Estimates, from a fitted model

# ML-estimated fundamental gap [eV]; ML-estimated high-frequency permittivity; ML-estimated Debye temperature [K]
Cs₂Te₃Br₆Cl₈: 2.58 4.10 125
Bi₃TlS₅: 0.91 13.1 178
Ca₅SiOs₃O₁₃: 0.63 6.2 422
GaAsWO₇: 3.90 3.47 359
AgGa₂CdTb₅S₁₂: 2.47 6.4 281
Ba₀.₉₇Eu₀.₀₃Al₁₂O₁₉: 7.25 3.06 766
ZnEu₂Si₂S₆O: 2.60 4.54 290
K₃Sb₀.₆Ce₁.₄Cl₉: 3.25 2.72 197
CoK₂SiO₄: 3.66 2.62 393
strontium nitride (Sr₃N₂): 0.99 6.0 292
SmAlSb₂O₈: 3.81 3.69 501
BaFe₁.₈Ni₀.₂As₂: 0.32 13.2 295
InAs₀.₇₁Sb₀.₂₉: 0.18 13.0 232
Al3ClO9Sr5: 5.48 3.01 433
Zr₀.₈₅Sn₀.₁₅O₂: 5.21 4.61 548
Nb₀.₉₅Cr₀.₀₅NO: 1.98 8.9 589
AsPNi: 0.52 19.0 425
Ag₀.₉₄H₀.₀₆PO₃: 4.16 2.84 278
Cd₀.₆₉Mg₀.₃₁O: 3.04 4.41 409
NaTa0.1P0.9N2: 4.45 3.71 628
Bi1.032In0.688As0.26S3: 1.48 9.7 210
Sn₀.₂Ca₀.₈Te: 1.66 9.6 222
K2Te5: 0.96 11.2 144
CuO₈SiV₂: 2.22 4.00 474
RbNi4Ga5Te12: 0.53 10.3 173
Pb0.85Sr0.15Se (Fm-3m): 0.57 17.9 179
Cd₆O₅Br₂: 2.55 4.36 230
Ag₁.₅₂Ba₆Sn₅.₄₈S₁₆: 1.90 6.3 219
Mg₀.₁₉Mn₀.₈₁GeN₂: 2.81 5.4 545
NiTa₂S₆: 0.56 18.9 261
K₀.₈Rb₀.₂O₃: 2.46 2.44 239
MnNa₂S₆Sn₂: 1.93 5.2 222